Machine-learning estimates, not calculations

Formula	Symmetry	System	Method	Result
wurtzite gallium(III) nitride	P63mc, #186	copper substitutional on gallium neighboring an indium substitutional on gallium	ML-predicted HSE06	binding energy (positive if they attract) (Fermi level at the conduction band's bottom) -0.01 eV
beta-Ga2O3	C2/m	Cd on Ga's site next to Ta on Ga's site	surrogate HSE06	binding energy (positive if they attract) (Cd_Ga(-1) + Ta_Ga(+2) → Cd_Ga–Ta_Ga(+1)) 1 eV
cubic Sc2O3	Ia-3	Al on Sc's site next to Ba on Sc's site	ML-estimated HSE06	binding energy (positive if they attract) (Al_Sc(+1) + Ba_Sc(+1) → Al_Sc–Ba_Sc(+2)) 0.85 eV
bixbyite In2O3	Ia-3	C on In's site next to Na on In's site	ML-HSE06	binding energy (positive if they attract) (C_In(+2) + Na_In(+1) → C_In–Na_In(+3)) 1.17 eV
monoclinic hafnium dioxide	P21/c, #14	lanthanum substitutional on hafnium neighboring nitrogen at an interstitial site	ML-predicted HSE06	binding energy (positive if they attract) (La_Hf(-1) + N_i(0) → La_Hf–N_i(-1)) 0.46 eV
ordered Hf0.5Zr0.5O2	Pc, #7	boron substitutional on hafnium neighboring a lanthanum substitutional on hafnium, atomically ordered alloy	surrogate HSE06	binding energy (positive if they attract) (B_Hf(0) + La_Hf(0) → B_Hf–La_Hf(0)) 1.6 eV
rhombohedral LaAlO3	R-3c	C on O's site next to interstitial H	ML-predicted HSE06	binding energy (positive if they attract) (C_O(0) + H_i(+1) → C_O–H_i(+1)) 1.37 eV
beta-trisilicon tetranitride	P63/m, #176	magnesium substitutional on silicon neighboring a sulfur substitutional on nitrogen	surrogate HSE06	binding energy (positive if they attract) (Mg_Si(-2) + S_N(+1) → Mg_Si–S_N(-1)) 1.84 eV
zircon (ZrSiO4)	-	phosphorus substitutional on zirconium neighboring a strontium substitutional on silicon	ML-estimated HSE06	binding energy (positive if they attract) (P_Zr(-1) + Sr_Si(-2) → P_Zr–Sr_Si(-3)) 0.58 eV
wurtzite aluminium nitride	P63mc, #186	boron substitutional on aluminum neighboring chromium at an interstitial site	ML-estimated HSE06	binding energy (positive if they attract) (B_Al(0) + Cr_i(+1) → B_Al–Cr_i(+1)) 0.99 eV
C	Fd-3m	Bi on C's site next to Mg on C's site	ML-predicted HSE06	binding energy (positive if they attract) (Fermi level at the conduction band's bottom) 1.22 eV
monoclinic zirconium oxide	P21/c, #14	cadmium substitutional on zirconium neighboring a potassium substitutional on zirconium	ML-estimated HSE06	binding energy (positive if they attract) (Cd_Zr(0) + K_Zr(-1) → Cd_Zr–K_Zr(-1)) 1.48 eV
diamond-cubic germanium	-	substitutional selenium neighboring substitutional tellurium	estimated HSE06	binding energy (positive if they attract) (between neutral defects) 0.42 eV
4H-carborundum	-	aluminum substitutional on silicon neighboring manganese at an interstitial site	estimated HSE06	binding energy (positive if they attract) (Al_Si(-1) + Mn_i(0) → Al_Si–Mn_i(-1)) 0.29 eV
cubic gallium(III) phosphide	-	carbon substitutional on gallium neighboring fluorine at an interstitial site	estimated HSE06	binding energy (positive if they attract) (between neutral defects) 2.35 eV
α-aluminium oxide	R-3c, #167	fluorine substitutional on oxygen neighboring nitrogen at an interstitial site	ML-HSE06	binding energy (positive if they attract) (between neutral defects) 5.46 eV
cubic gallium(III) arsenide	-	aluminum substitutional on gallium neighboring lithium at an interstitial site	surrogate HSE06	binding energy (positive if they attract) (between neutral defects) -0.06 eV
zinc-blende InP	F-43m	P on In's site next to Ta on In's site	ML-HSE06	binding energy (positive if they attract) (Fermi level at mid-gap) -0.26 eV
anatase TiO2	I41/amd	C on O's site next to interstitial Ni	ML-predicted HSE06	binding energy (positive if they attract) (Fermi level at mid-gap) -1.02 eV
α-quartz germanium oxide	P3121, #152	nitrogen substitutional on oxygen neighboring a sulfur substitutional on oxygen	surrogate HSE06	binding energy (positive if they attract) (between neutral defects) 0.39 eV
BN	F-43m	Be on B's site next to P on B's site	ML-estimated HSE06	binding energy (positive if they attract) (Fermi level at the valence band's top) 1.46 eV
wurtzite zinc(II) oxide	-	chlorine substitutional on oxygen neighboring carbon at an interstitial site	ML-HSE06	binding energy (positive if they attract) (Fermi level at the valence band's top) -1.44 eV
A-type lanthanum(III) oxide	-	gallium substitutional on oxygen neighboring a zirconium substitutional on lanthanum	ML-estimated HSE06	binding energy (positive if they attract) (Ga_O(+3) + Zr_La(+1) → Ga_O–Zr_La(+4)) 0.64 eV
2H-tungsten disulphide	-	magnesium substitutional on tungsten neighboring a vacancy on the tungsten sublattice	surrogate HSE06	binding energy (positive if they attract) (Mg_W(-1) + v_W(-1) → Mg_W–v_W(-2)) 1.34 eV